# Output of a DFT surrogate

When Cd(0001) on CeO2(110) (fluorite structure) is calculated with ML-r²SCAN+rVV10 (remark: this method failed a lab check), the separation work is 1.0 J/m^2.
When HgBe2Te3 [Cmc21, no. 36] is calculated with ML-r²SCAN+rVV10, the mh is 0.5 mₑ.
We ran ML-r²SCAN+rVV10 on Fm-3m Pb(110) on R-3c AlF3(0001) (remark: this method failed a lab check) and found that its ideal work of separation (W_sep) is 0.3 J/m^2.
When orthorhombic ScAlO3(100)/SiO2(100) [P41212] is calculated with ML-r²SCAN+rVV10 (remark: this method failed a lab check), the ideal work of separation (W_sep) is 2.8 J/m^2.
We ran ML-r2SCAN on CaIr4Ge2Si10 [C2/m] and found that its rigidity modulus is 99 GPa.
We ran ML-r2SCAN on DyCu4Ga8 [I4/mmm] (remark: 4f levels left out) and found that its predicted band gap is 0.0 eV.
When one gold and one indium atom with their lattice sites swapped in LaAu9In2 [R-3m, no. 166] (charge: 0) is calculated with ML-r2SCAN, the close anti-site pair energy is 0.4 eV.
When AgMg(110) on PbWO4(001) (scheelite structure) is calculated with ML-r²SCAN+rVV10 (remark: this method failed a lab check), the separation work is 0.8 J/m^2.
When MoSn [P213, no. 198] is calculated with ML-r²SCAN+rVV10, the B0 is 165 GPa.
We ran an ML model of the study of a defect (r²SCAN, against HSE06's band edges) on the O interstitial (O_i) in BaLuAgSe3 [Cmcm, no. 63] (remark: further charges may be stable) and found that its formation energy of the defect with the Fermi level at mid-gap, under growth conditions that favour it is 1.9 eV.
We ran ML-r²SCAN+rVV10 on (La2O3)0.57(Ga2O3)0.43 glass (remark: a learned potential made the glass) and found that its Young's modulus is 83 GPa.
When Sn on the Sb site (Sn_Sb) in K21Sm5Th3Sb16 [R3, no. 146] is calculated with an ML model of the study of a defect (r²SCAN+rVV10, against HSE06's band edges) (remark: further charges may be stable), the formation energy of the defect with the Fermi level at mid-gap, under growth conditions that favour it is 0.6 eV.